compound & functional & Gibbs free energy of grain boundary segregation [eV] \\
\hline
Li-doped Pt at 800 K & ML-r2SCAN & 0.03 \\
Cr-doped Mo at 900 K & ML-r2SCAN & -0.37 \\
F-doped Ag at 550 K & ML-r2SCAN & -0.62 \\
Co-doped Rh at 600 K & ML-r2SCAN & -0.18 \\
Ru-doped Mo at 800 K & ML-r2SCAN & -0.93 \\
O-doped Al at 400 K & ML-r2SCAN & -0.37 \\
Ba in Ru at 750 K & ML-r2SCAN & -1.90 \\
Br in hcp Co at 900 K & ML-r2SCAN & -1.08 \\
La in an hcp Co matrix (T = 700 K) & ML-r2SCAN & -1.80 \\
K-doped Ru at 700 K & ML-r2SCAN & -1.71 \\
Co-doped Mo at 500 K & ML-r2SCAN & -1.07 \\
Al-doped Au at 600 K & ML-r2SCAN & -0.29 \\
Au-doped Al at 650 K & ML-r2SCAN & -0.44 \\
H in an hcp Co matrix (T = 900 K) & ML-r2SCAN & -0.16 \\
In in Ag at 850 K & ML-r2SCAN & -0.11 \\
Re-doped Cu at 900 K & ML-r2SCAN & -0.26 \\
Ga-doped Al at 750 K & ML-r2SCAN & -0.24 \\
Rh-doped Cu at 650 K & ML-r2SCAN & -0.13 \\
O in Co at 550 K & ML-r2SCAN & -1.04 \\
Ga-doped Al at 550 K & ML-r2SCAN & -0.23 \\
Mn-doped Al at 550 K & ML-r2SCAN & -0.10 \\
Ta-doped Ti at 600 K & ML-r2SCAN & -0.21 \\
H-doped Ir at 900 K & ML-r2SCAN & -0.53 \\
B in Mo at 900 K & ML-r2SCAN & -2.89 \\
S in an hcp Co matrix (T = 500 K) & ML-r2SCAN & -0.98 \\
Cd in Ni at 900 K & ML-r2SCAN & -0.72 \\
Li-doped Pt at 500 K & ML-r2SCAN & 0.00 \\
Br in an hcp Co matrix (T = 500 K) & ML-r2SCAN & -1.13 \\
Ir-doped Ni at 750 K & ML-r2SCAN & -0.21 \\
Hg-doped Al at 550 K & ML-r2SCAN & -0.44 \\
La-doped Ta at 750 K & ML-r2SCAN & -1.32 \\
Ti-doped Au at 600 K & ML-r2SCAN & -0.13 \\